single-layer BiOBr contacted by HfSiS
functional: ML-r2SCAN+rVV10 with HSE06 band edges
remark: this method failed a lab check
n-type SBH: -0.07 eV

single-layer InSe contacted by Ag(111)
functional: ML-r2SCAN+rVV10 with HSE06 band edges
remark: this method failed a lab check
n-type SBH: 0.14 eV

single-layer GaTe contacted by Cd(0001)
functional: ML-r2SCAN+rVV10 with HSE06 band edges
remark: this method failed a lab check
n-type SBH: 0.36 eV

monolayer TiS3 on Mo(111)
functional: ML-r2SCAN+rVV10 with HSE06 band edges
remark: this method failed a lab check
n-type SBH: 0.05 eV

single-layer Bi2Te3 contacted by VSe2
functional: ML-r2SCAN+rVV10 with HSE06 band edges
remark: this method failed a lab check
n-type SBH: 0.03 eV

single-layer PtSe2 contacted by Pd(111)
functional: ML-r2SCAN+rVV10 with HSE06 band edges
remark: this method failed a lab check
n-type SBH: 1.15 eV

single-layer MoSe2 contacted by PdBi2
functional: ML-r2SCAN+rVV10 with HSE06 band edges
remark: this method failed a lab check
n-type SBH: 0.39 eV

single-layer MoSe2 contacted by Hf(0001)
functional: ML-r2SCAN+rVV10 with HSE06 band edges
remark: this method failed a lab check
n-type SBH: 0.76 eV

single-layer SnS2 contacted by Cu3Au(111)
functional: ML-r2SCAN+rVV10 with HSE06 band edges
remark: this method failed a lab check
n-type SBH: 0.18 eV

single-layer InSe contacted by Ru(0001)
functional: ML-r2SCAN+rVV10 with HSE06 band edges
remark: this method failed a lab check
n-type SBH: 0.46 eV

single-layer SnS contacted by Pt3Sn(111)
functional: ML-r2SCAN+rVV10 with HSE06 band edges
remark: this method failed a lab check
n-type SBH: 1.07 eV

monolayer WSe2 on 1T-TaSe2
functional: ML-r2SCAN+rVV10 with HSE06 band edges
remark: this method failed a lab check
n-type SBH: 1.43 eV

single-layer HfSe2 contacted by Ni(111)
functional: ML-r2SCAN+rVV10 with HSE06 band edges
remark: this method failed a lab check
n-type SBH: 0.23 eV

single-layer SnS2 contacted by Au(110)
functional: ML-r2SCAN+rVV10 with HSE06 band edges
remark: this method failed a lab check
n-type SBH: 0.16 eV

single-layer GaTe contacted by Ir(111)
functional: ML-r2SCAN+rVV10 with HSE06 band edges
remark: this method failed a lab check
n-type SBH: 0.82 eV

single-layer HfSe2 contacted by ZrSiS
functional: ML-r2SCAN+rVV10 with HSE06 band edges
remark: this method failed a lab check
n-type SBH: 0.28 eV

single-layer GeSe contacted by W(110)
functional: ML-r2SCAN+rVV10 with HSE06 band edges
remark: this method failed a lab check
n-type SBH: 0.96 eV

single-layer PdSe2 contacted by ZrSiTe
functional: ML-r2SCAN+rVV10 with HSE06 band edges
remark: this method failed a lab check
n-type SBH: 1.24 eV

single-layer PbI2 contacted by RuAl(110)
functional: ML-r2SCAN+rVV10 with HSE06 band edges
remark: this method failed a lab check
n-type SBH: 0.72 eV

single-layer ZrS2 contacted by HfN(100)
functional: ML-r2SCAN+rVV10 with HSE06 band edges
remark: this method failed a lab check
n-type SBH: 0.32 eV

single-layer α-In2Se3 (tetrahedral In down) contacted by RuO2(110)
functional: ML-r2SCAN+rVV10 with HSE06 band edges
remark: this method failed a lab check
n-type SBH: 0.96 eV

single-layer BiOCl contacted by Tl(0001)
functional: ML-r2SCAN+rVV10 with HSE06 band edges
remark: this method failed a lab check
n-type SBH: -0.42 eV

single-layer SnSe contacted by CoSi2(111)
functional: ML-r2SCAN+rVV10 with HSE06 band edges
remark: this method failed a lab check
n-type SBH: 1.02 eV

single-layer HfSe2 contacted by IrTe2
functional: ML-r2SCAN+rVV10 with HSE06 band edges
remark: this method failed a lab check
n-type SBH: 0.30 eV

single-layer SnSe2 contacted by PdBi2
functional: ML-r2SCAN+rVV10 with HSE06 band edges
remark: this method failed a lab check
n-type SBH: 0.08 eV

single-layer ZrS3 contacted by Pd(100)
functional: ML-r2SCAN+rVV10 with HSE06 band edges
remark: this method failed a lab check
n-type SBH: 0.46 eV

single-layer SnS contacted by Ir(111)
functional: ML-r2SCAN+rVV10 with HSE06 band edges
remark: this method failed a lab check
n-type SBH: 0.96 eV

single-layer HfSe2 contacted by Nb2CS2
functional: ML-r2SCAN+rVV10 with HSE06 band edges
remark: this method failed a lab check
n-type SBH: 0.88 eV

single-layer SnSe2 contacted by AuAl2(111)
functional: ML-r2SCAN+rVV10 with HSE06 band edges
remark: this method failed a lab check
n-type SBH: 0.07 eV

single-layer PbI2 contacted by Mg(0001)
functional: ML-r2SCAN+rVV10 with HSE06 band edges
remark: this method failed a lab check
n-type SBH: -0.28 eV

monolayer GeSe on Ir(111)
functional: ML-r2SCAN+rVV10 with HSE06 band edges
remark: this method failed a lab check
n-type SBH: 0.94 eV

single-layer MoSe2 contacted by Ti(10-11)
functional: ML-r2SCAN+rVV10 with HSE06 band edges
remark: this method failed a lab check
n-type SBH: 0.88 eV